These calculated values have been blurred a little, so none is exact

Within approximate hybrid DFT (HSE06), S on O's site next to W on Hf's site in monoclinic HfO2 (P21/c) (remark: S_O–W_Hf(+8) may not be converged; the host may rearrange around S_O–W_Hf(+8); the host may rearrange around S_O(+6); S_O(+6) may not be converged; a level of S_O–W_Hf may be missing) is found to have a binding energy (positive if they attract) (S_O(+6) + W_Hf(+2) → S_O–W_Hf(+8)) of -1.93 eV.